Predictions of a model fitted to DFT:

| formula | functional | remark | conduction band offset (second layer relative to the first layer) [eV] |
|---|---|---|---|
| junction between GaAs and Al₀.₇₅Ga₀.₂₅As₀.₉₃₇₅Sb₀.₀₆₂₅ grown on AlAs₀.₉₃₇₅P₀.₀₆₂₅(001) | ML-HSE06 + spin-orbit coupling | this method failed a lab check | 0.20 |
| junction between AlₓGa₁₋ₓSb (x = 0.25) and In₀.₈₇₅Al₀.₁₂₅As₀.₄₃₇₅P₀.₅₆₂₅ grown on InAs(110) | ML-HSE06 + spin-orbit coupling | this method failed a lab check | -0.86 |